Q: What does an ML model of a learned potential give for non-crystalline silicon aluminum tantalum oxide (Al/(Si+Al+Ta) = 0.24, Ta/(Si+Al+Ta) = 0.17)?
A: The mass density (ρ) is 3.14 g cm⁻³.